compound  method  remark  result
KTaO3/AgTaO3 grown on BaTiO3(001)  an ML model of a dielectric-dependent hybrid + spin-orbit coupling  this method failed a lab check  valence band offset ΔEv (positive if lower in AgTaO3) -0.64 eV
β-Al0.25Ga1.75O3/β-In0.5Ga1.5O3 on β-Al0.25Ga1.75O3(001)  an ML model of a dielectric-dependent hybrid + spin-orbit coupling  this method failed a lab check  valence band offset ΔEv (positive if lower in β-In0.5Ga1.5O3) -0.15 eV
β-Al0.25In0.25Ga1.5O3/β-Al1.5In0.25Ga0.25O3 on β-Al1.5Ga0.5O3(−201)  an ML model of a dielectric-dependent hybrid + spin-orbit coupling  this method failed a lab check  valence band offset ΔEv (positive if lower in β-Al1.5In0.25Ga0.25O3) 0.31 eV
KNbO3/SrHf0.75Sn0.25O3 on PbZr0.25Sn0.75O3(001)  an ML model of a dielectric-dependent hybrid + spin-orbit coupling  this method failed a lab check  valence band offset ΔEv (positive if lower in SrHf0.75Sn0.25O3) 0.78 eV
KTaxSb1−xO3 (x = 0.5)/KTaO3 grown on SrTiO3(001)  an ML model of a dielectric-dependent hybrid + spin-orbit coupling  this method failed a lab check  valence band offset ΔEv (positive if lower in KTaO3) -0.38 eV
KNbO3/BaHf0.25Ge0.75O3 on SrZrO3(001)  an ML model of a dielectric-dependent hybrid + spin-orbit coupling  this method failed a lab check  valence band offset ΔEv (positive if lower in BaHf0.25Ge0.75O3) 0.19 eV
BaZrO3/SrHfxSn1−xO3 (x = 0.75) grown on BaHf0.5Sn0.5O3(001)  an ML model of a dielectric-dependent hybrid + spin-orbit coupling  this method failed a lab check  valence band offset ΔEv (positive if lower in SrHf0.75Sn0.25O3) 0.19 eV
β-(AlxIn1−x)2O3 (x = 0.75)/β-(AlxGa1−x)2O3 (x = 0.625) grown on β-Al1.5In0.25Ga0.25O3(010)  an ML model of a dielectric-dependent hybrid + spin-orbit coupling  this method failed a lab check  valence band offset ΔEv (positive if lower in β-Al1.25Ga0.75O3) -0.15 eV
CaSnxTi1−xO3 (x = 0.25)/Sr0.5Pb0.5Hf0.25Ti0.75O3 grown on Ba0.5Ca0.5HfO3(001)  an ML model of a dielectric-dependent hybrid + spin-orbit coupling  this method failed a lab check  valence band offset ΔEv (positive if lower in Sr0.5Pb0.5Hf0.25Ti0.75O3) -0.92 eV
BaTiO3/LaGa0.5Sc0.5O3 on SrSnO3(001)  an ML model of a dielectric-dependent hybrid + spin-orbit coupling  this method failed a lab check  valence band offset ΔEv (positive if lower in LaGa0.5Sc0.5O3) 0.32 eV
β-Al1.25In0.25Ga0.5O3/β-Al0.5In0.25Ga1.25O3 on β-Al1.25In0.25Ga0.5O3(001)  an ML model of a dielectric-dependent hybrid + spin-orbit coupling  this method failed a lab check  valence band offset ΔEv (positive if lower in β-Al0.5In0.25Ga1.25O3) -0.29 eV
β-Al0.25In0.25Ga1.5O3/β-(AlxGa1−x)2O3 (x = 0.375) grown on β-Al0.75Ga1.25O3(001)  an ML model of a dielectric-dependent hybrid + spin-orbit coupling  this method failed a lab check  valence band offset ΔEv (positive if lower in β-Al0.75Ga1.25O3) 0.11 eV
PbZrO3/BaHfxSn1−xO3 (x = 0.75) grown on YScO3(001)  an ML model of a dielectric-dependent hybrid + spin-orbit coupling  this method failed a lab check  valence band offset ΔEv (positive if lower in BaHf0.75Sn0.25O3) 1.34 eV
SrxPb1−xHfO3 (x = 0.5)/KTaxNb1−xO3 (x = 0.25) grown on KNbO3(001)  an ML model of a dielectric-dependent hybrid + spin-orbit coupling  this method failed a lab check  valence band offset ΔEv (positive if lower in KTa0.25Nb0.75O3) 0.82 eV
β-(InxGa1−x)2O3 (x = 0.25)/β-AlxIn1−xGaO3 (x = 0.5) grown on β-Al0.5In0.25Ga1.25O3(010)  an ML model of a dielectric-dependent hybrid + spin-orbit coupling  this method failed a lab check  valence band offset ΔEv (positive if lower in β-Al0.5In0.5GaO3) -0.16 eV
β-AlIn0.25Ga0.75O3/β-Al1.25In0.5Ga0.25O3 on β-Al0.25In0.25Ga1.5O3(−201)  an ML model of a dielectric-dependent hybrid + spin-orbit coupling  this method failed a lab check  valence band offset ΔEv (positive if lower in β-Al1.25In0.5Ga0.25O3) -0.12 eV
β-Al0.25In0.25Ga1.5O3/β-(AlxGa1−x)2O3 (x = 0.75) grown on β-In0.25Ga1.75O3(−201)  an ML model of a dielectric-dependent hybrid + spin-orbit coupling  this method failed a lab check  valence band offset ΔEv (positive if lower in β-Al1.5Ga0.5O3) 0.41 eV
NaTa0.5Nb0.5O3/PbSnO3 on SrSnO3(001)  an ML model of a dielectric-dependent hybrid + spin-orbit coupling  this method failed a lab check  valence band offset ΔEv (positive if lower in PbSnO3) -0.46 eV
β-In0.25Ga1.75O3/β-Al1.5In0.5O3 on β-Al0.75In0.5Ga0.75O3(−201)  an ML model of a dielectric-dependent hybrid + spin-orbit coupling  this method failed a lab check  valence band offset ΔEv (positive if lower in β-Al1.5In0.5O3) 0.24 eV
BaHfxTi1−xO3 (x = 0.75)/BaxSr1−xTiO3 (x = 0.5) grown on PbHfO3(001)  an ML model of a dielectric-dependent hybrid + spin-orbit coupling  this method failed a lab check  valence band offset ΔEv (positive if lower in Ba0.5Sr0.5TiO3) -0.56 eV
PbTiO3/NaNbO3 on PbSnO3(001)  an ML model of a dielectric-dependent hybrid + spin-orbit coupling  this method failed a lab check  valence band offset ΔEv (positive if lower in NaNbO3) 0.85 eV
BiAlxSc1−xO3 (x = 0.75)/BaHfxTi1−xO3 (x = 0.75) grown on NdGaO3(001)  an ML model of a dielectric-dependent hybrid + spin-orbit coupling  this method failed a lab check  valence band offset ΔEv (positive if lower in BaHf0.75Ti0.25O3) 0.96 eV
YGaxSc1−xO3 (x = 0.75)/LaAlxGa1−xO3 (x = 0.75) grown on YGa0.75Sc0.25O3(001)  an ML model of a dielectric-dependent hybrid + spin-orbit coupling  this method failed a lab check  valence band offset ΔEv (positive if lower in LaAl0.75Ga0.25O3) -0.16 eV
YInO3/Sr0.5Pb0.5Hf0.75Sn0.25O3 grown on BaTiO3(001)  an ML model of a dielectric-dependent hybrid + spin-orbit coupling  this method failed a lab check  valence band offset ΔEv (positive if lower in Sr0.5Pb0.5Hf0.75Sn0.25O3) -0.38 eV